Machine-learning estimates, not calculations

[ML-predicted r2SCAN+rVV10] CoCr2O4(110) (Fd-3m)/NaBr(110) (Fm-3m) junction: work of interfacial separation = 0.73 J/m^2
[ML-predicted r2SCAN+rVV10] NbN(10-10) (P-6m2)/BaHI(001) (P4/nmm) junction (remark: this method failed a lab check: work of separation): work of interfacial separation = 0.29 J/m^2